ML-r²SCAN predicts that V3NiPt12 in P4/mmm has a states at the Fermi level of 0.98 per eV per atom.

ML-r²SCAN predicts that Ti3ZrC2 in Imma has a states at the Fermi level of 0.563 per eV per atom.

ML-r²SCAN gives Cu6Ag6In in Immm a states at the Fermi level of 0.277 per eV per atom.

ML-r²SCAN predicts that Mg4AlIn7 in P-3m1 has a states at the Fermi level of 0.383 per eV per atom.